# Machine-learning estimates for real and hypothetical materials (not calculations)

Within ML-r2SCAN, Ba2Ga4InPd3 [P-4m2] is found to have an imaginary dielectric function ε2 (interband only) at 0.75 eV of 46.7.
Co3Ga2Ge3Ir9Nb [P-42m] was studied in ML-r2SCAN, where its imaginary dielectric function ε2 (interband only) at 0.75 eV equals 32.8.
Within ML-r2SCAN, Sb2Al2Sn [I4/mmm] is found to have an imaginary dielectric function ε2 (interband only) at 0.75 eV of 20.3.
Al4Ir2Cu [I4/mmm] was studied in ML-r2SCAN, where its imaginary dielectric function ε2 (interband only) at 0.75 eV equals 37.2.
Ba15Cu3S7Se3Si7 [Cmcm] was studied in ML-r²SCAN+rVV10, where its imaginary dielectric function ε2 (interband only) at 0.75 eV equals 3.11.
Sr2Au3ZnBi4 [P-4m2] was studied in ML-r²SCAN+rVV10, where its imaginary dielectric function ε2 (interband only) at 0.75 eV equals 20.7.
Within ML-r2SCAN, La6Zn16Cd7Pd5 [Pca21] is found to have an imaginary dielectric function ε2 (interband only) at 0.75 eV of 60.
CaIn4ORu2 [Amm2] was studied in ML-r2SCAN, where its imaginary dielectric function ε2 (interband only) at 0.75 eV equals 32.2.
Cu4InMn3Ru9Sc6 [I4/mmm] was studied in ML-r2SCAN, where its imaginary dielectric function ε2 (interband only) at 0.75 eV equals 47.5.
CaIn5Mg2 [I4/mmm] was studied in ML-r2SCAN, where its imaginary dielectric function ε2 (interband only) at 0.75 eV equals 82.
In2NiGeSi [C2/m] was studied in ML-r2SCAN, where its imaginary dielectric function ε2 (interband only) at 0.75 eV equals 48.5.
Within ML-r2SCAN, ordered Ba3.5Ca1.5N [Cmmm] is found to have an imaginary dielectric function ε2 (interband only) at 0.75 eV of 24.3.
CaPdRuSi2 [I-4m2] was studied in ML-r2SCAN, where its imaginary dielectric function ε2 (interband only) at 0.75 eV equals 28.1.
Within ML-r2SCAN, Au6Ga6Hf2Ir5Pd5 [I4/mmm] is found to have an imaginary dielectric function ε2 (interband only) at 0.75 eV of 40.4.
Within ML-r2SCAN, Cd3Ni2Si [Fd-3m] is found to have an imaginary dielectric function ε2 (interband only) at 0.75 eV of 22.6.
Ag4CuIn [C2/m] was studied in ML-r2SCAN, where its imaginary dielectric function ε2 (interband only) at 0.75 eV equals 30.4.